Surrogate-model predictions

Crystal	Space group	System	Theory	Result
wurtzite BeO	P63mc	Sr on Be's site next to Ti on Be's site	ML-estimated HSE06	association energy ((Sr_{Be}-Ti_{Be})[0] formed from Sr_{Be}[0] + Ti_{Be}[0], positive means attraction) 0.46 eV
alpha-stannous oxide	P4/nmm	complex of substitutional Ti on the Sn site and Li in an interstitial position (Ti_{Sn}–Li_{i})	estimated HSE06	association energy (neutral pair from neutral constituents, positive means attraction) 0.04 eV
ZrSiO4 (zirconium orthosilicate)	I41/amd	complex of substitutional Lu on the Zr site and substitutional Se on the O site (LuZr–SeO)	surrogate HSE06	association energy ((Lu_{Zr}-Se_{O})[+4] formed from Lu_{Zr}[+1] + Se_{O}[+3], positive means attraction) 1.4 eV
monoclinic hafnia	P21/c	complex of substitutional Mg on the Hf site and an O interstitial (Mg_{Hf}–O_{i})	ML-HSE06	association energy ((Mg_{Hf}-O_{i})[+1] formed from Mg_{Hf}[0] + O_{i}[+1], positive means attraction) 1.33 eV